Estimates, from a fitted model

# ML-estimated direct gap [eV]; ML-estimated volume per atom [Å^3]; ML-estimated bulk modulus [GPa]; ML-estimated melting point T_m [K]
CrSe3Si [R-3] = 1.8 22 43 1200
Cs2YBr5 (cesium yttrium bromide) = 5.4 39 13 1000
CuO7Sb2W = 1.7 13.6 62 1100
Sb1.99Cr0.01Te3 = 0.17 32 35 880
IrSi3Se3 = 1.6 19.7 90 1300
AsSi6 = 1.4 20 80 1400
K2Mg2PtI10 (potassium magnesium platinum iodide) = 2.0 39 13 660
GdCoO2.6712Cl0.2968 = 2.8 12.9 140 1800
BaNiSO = 1.3 19.0 54 1700
AsCaO3 = 5.2 14.2 67 1300
I2Li6Na4O6Pb = 4.0 15.6 39 1100
CeAlGeO5 = 3.4 12.4 140 2000
GdCo0.9Fe0.1O2.968 (gadolinium cobalt iron oxide) = 2.0 10.7 180 2000
F6K2S = 5.8 15.6 19 590
Al4BCd3In5P12 = 2.2 22 79 1300
YbCd2O4 (ytterbium cadmium oxide) = 2.2 13.5 130 1800
Se5SiY2 = 2.1 24 56 1500
MoS4Si4 = 1.7 17.5 90 1400
Cl2Li3S8V = 2.0 21 19 670
Sr0.08Cu0.92O = 1.2 10.7 140 1400
NdCu2O4 = 1.4 11.6 150 1700
AgCaDyS3 (silver calcium dysprosium sulfide) [Pnma] = 2.9 22 62 1500
Al2HgTe4 (aluminum mercury telluride) = 1.6 31 33 1100
Sr0.1Ca0.9O (strontium calcium oxide) = 6.6 14.2 110 2700
SrTmAgSe3 (strontium thulium silver selenide) [Pnma] = 2.4 25 52 1500
H4MnNOSi = 3.9 10.5 30 720
NdZnO3 = 4.7 12.2 160 1800
Si0.06Ge0.855O0.045Sn0.04 = 0.76 22 72 860
As2Br9F18N3S3 [P63/mmc] = 3.9 20 9 270
SrZn3Re4O12 (strontium zinc rhenium oxide) = 1.4 11.1 200 1700
La0.27Sr0.73B6 (lanthanum strontium boride) = 0.8 10.4 160 2800
Cl6Rb2S [Fm-3m] = 3.4 27 16 770